Estimated by a model fitted to DFT

Formula & Method & Remark & Result \\
\hline
Li(110) on ZrO2(111) (baddeleyite structure) & estimated r2SCAN+rVV10 & this method failed a lab check: a work of adhesion's change between two substrates & interface separation energy 1.18 J m⁻² \\
Fm-3m PtIn2(111) on P-3m1 CaMg2As2(10-11) & estimated r2SCAN+rVV10 & this method failed a lab check: work of separation & work of separation per unit area 1.06 J m⁻² \\
film of Hf₅Si₃ (101̄1) (P6₃/mcm) on ScGe₂ (021) (Cmcm) & estimated r2SCAN+rVV10 & - & work of separation per unit area 2.95 J m⁻² \\
Pm-3m TiRu(100) on Pm-3m ZrIr3(111) & estimated r2SCAN+rVV10 & - & work of separation per unit area 5 J m⁻² \\
Pm-3m HfRu(100) on I-42m Zr3GeO8(001) & estimated r2SCAN+rVV10 & this method failed a lab check: work of separation & work of separation per unit area 4.06 J m⁻² \\
film of Hf (101̄0) (P6₃/mmc) on Ti (101̄0) (P6₃/mmc) & estimated r2SCAN+rVV10 & - & work of separation per unit area 3.93 J m⁻² \\
film of HfTe₂ (0001) (P3̄m1) on BaMg₂P₂ (0001) (P3̄m1) & estimated r2SCAN+rVV10 & this method failed a lab check: work of separation & work of separation per unit area 0.47 J m⁻² \\
film of DyH₂ (110) (Fm3̄m) on Yb (110) (Fm3̄m) & estimated r2SCAN+rVV10 & - & work of separation per unit area 1.72 J m⁻² \\
film of YB₁₂ (100) (Fm3̄m) on Ag₂O₃ (010) (Fdd2) & estimated r2SCAN+rVV10 & this method failed a lab check: work of separation & work of separation per unit area 7.32 J m⁻² \\
film of TaB (010) (Cmcm) on Tb₂O₂Te (101) (I4/mmm) & estimated r2SCAN+rVV10 & this method failed a lab check: work of separation & work of separation per unit area 2.25 J m⁻² \\
R-3m As(0001) on P4/mmm NbIr(110) & estimated r2SCAN+rVV10 & - & work of separation per unit area 2.74 J m⁻² \\
film of MoTe₂ (001) (P2₁/m) on TbPO₄ (100) (I4₁/amd) & estimated r2SCAN+rVV10 & this method failed a lab check: work of separation & work of separation per unit area 0.32 J m⁻² \\
film of SnTe (111) (Fm3̄m) on RbLuS₂ (101̄4) (R3̄m) & estimated r2SCAN+rVV10 & - & work of separation per unit area 0.42 J m⁻² \\
P4/mmm NbRu(101) on Fm-3m GeTe(100) & estimated r2SCAN+rVV10 & this method failed a lab check: work of separation & work of separation per unit area 2.47 J m⁻² \\
film of Ru (0001) (P6₃/mmc) on Nb₃Au (100) (Pm3̄n) & estimated r2SCAN+rVV10 & - & work of separation per unit area 4.94 J m⁻² \\
film of Pd₃S (111) (Cmcm) on CaMg₂As₂ (101̄1) (P3̄m1) & estimated r2SCAN+rVV10 & this method failed a lab check: work of separation & work of separation per unit area 1.93 J m⁻² \\